# Predictions of a model fitted to DFT for materials that may not exist (not first-principles results)

Calculations on SrRhGe₃ (#65) with ML-r2SCAN yield a ΔH_f of -0.53 eV per atom.